Read every value below as a machine-learned estimate of what the stated method would give, not as a calculation or measurement. Some random noise has been added.

Using ML-HSE, we find that the E_bind (energy cost of separating the pair) for neutral defects for the (Cd_B–Vac_As) defect complex in cubic BAs (F-43m) is 3.5 eV.
Property: binding energy (positive if they attract) (between neutral defects); system: the hafnium–sodium complex (Hf_{Zr}–Na_{i}) in monoclinic ZrO2 (P21/c); ML-HSE value: 0.8 eV.
Using ML-HSE, we find that the binding energy of the complex (neutral defects, isolated defects minus complex) for the Sn–Nb complex (Sn_Ge–Nb_i) in quartz-type GeO2 is 1.8 eV.
The ML-HSE association energy (neutral pair from neutral constituents, positive if bound) for As on Ca's site next to interstitial Co in CaF2 (Fm-3m) is 2.7 eV.
We report the ML-HSE binding energy E_b (neutral defects, energy released on pairing) for the (V_Ti–F_i) defect complex in rutile titanium dioxide (P42/mnm) as 2.7 eV.
ML-HSE predicts the binding energy (positive if they attract) (between neutral defects) for F on S's site next to interstitial Al in zinc-blende ZnS (F-43m) to be 2.4 eV.
For reference, the ML-HSE pair binding energy for neutral pair from neutral constituents (> 0 is attractive) for interstitial Pd next to interstitial Sc in ZrSiO4 (I41/amd) is 1.1 eV.
The ML-HSE value of the E_b (positive = bound) for neutral pair from neutral constituents for the W_{i}–S_{Te} center in cadmium telluride is 0.6 eV.
For interstitial Ag complexed with interstitial vanadium in AlN, ML-HSE gives the E_bind (isolated defects minus complex) for neutral pair from neutral constituents as 1.5 eV.
The binding energy of the complex for neutral defects (positive if bound) for a nearest-neighbor N_O–Sb_O pair in alpha-Al2O3, according to ML-HSE, is about 1.4 eV.
ML-HSE puts the pair binding energy (neutral pair from neutral constituents, positive = bound) for Se on O's site next to Sn on Mg's site in MgO (Fm-3m) at -0.2 eV.
The ML-HSE functional places the E<sub>b</sub> (positive means attraction) for neutral defects for the vacancy–sodium complex (V<sub>Zr</sub>–Na<sub>Zr</sub>) in HfZrO<sub>4</sub> (Pc, an ordered alloy) at 0.51 eV.
Within ML-HSE, the binding energy for the nearest-neighbour pair of an added Nb atom on top of the layer and an extra Hf atom on the monolayer in single-layer MoS2 (remark: all defects neutral) comes to about 1.3 eV.
Note on Br on P's site next to interstitial B in zinc-blende GaP (F-43m): Eb (energy cost of separating the pair) for neutral pair from neutral constituents with ML-HSE is 1.15 eV.
We report the ML-HSE binding energy (positive if they attract) (between neutral defects) for the Sb–vacancy complex (Sb_Zn–V_Zn) in InGaZnO4 (P2/m, No. 10, ordered alloy structure) as about 4.61 eV.
Estimated complex binding energy (energy released on pairing) for neutral defects for a Fe–F defect pair (Feᵢ–Fᵢ) in zincblende boron arsenide (ML-HSE): 0.82 eV.
ML-HSE pair binding energy (neutral pair from neutral constituents, positive means attraction) for an Al_Zr-Se_O pair in HfZrO4 (Pc, no. 7, ordered alloy): 1.8 eV.
